Estimates, from a fitted model

Each compound, then its ML-estimated energy gap [eV]
Mn4As2O9 is 3.66
Eu0.8Sr0.2ZnGeSe4 is 2.16
La2Te0.9W0.1O6 (space group P2_12_12_1) is 3.95
FeCl1.5I0.5 is 3.89
Lu2HfSe5 is 0.99
Cs0.4Rb0.6Tl0.84Cl3 is 2.70
Bi2SeCl2O11 is 4.30
YCaSnBO6 is 4.70
Pt0.18Ti1.82O4 is 2.81
ZnCu1.3Ag0.7SnSe4 is 0.99
Fe(IN3)3 is 2.71
CuTe2NCl3 (space group C2/c) is 1.71
Sr2Ru0.92Ir0.08O4 is 0.52
CaPt0.3Pd2.7O4 is 0.23
Sm7VS8O4 is 1.47
Cu0.25Ag0.75SbTeS is 0.72
MnAlFe4S8 is 0.62
AgInO8Te0.2W1.8 is 3.10
Pb0.99Ca0.01S is 0.42
Ag3SBr0.2I0.8 is 1.04
NiN3 (space group I4_1/a) is 2.28
La8Ta7S22 is 0.59
In0.96Tl0.04AlN2 (space group F-43m) is 2.70
LiAl5S6 is 2.75
Sb0.2P1.8O5 is 5.79
Na2In2SnS6 is 2.65
Co2.3Fe0.7SeO6 is 2.25
LaFe0.26Mn0.74O3 is 1.13
K0.02Na1.98PdSe2 is 1.31
Ba3IrSe5 is 0.76
BaMgSO is 4.15
Ba3Na2Pr2Al6Se16 is 2.79